Learned estimates of DFT results for known or invented materials.

At the ML-r2SCAN level, MnHCl (space group P4/nmm) shows a vibrational Helmholtz free energy at 100 K of 83.3 meV/atom.